Within ML-RPBE, the (221) surface of Pd3Mg (Pm-3m) is found to have an E_vac − EF of 4.32 eV.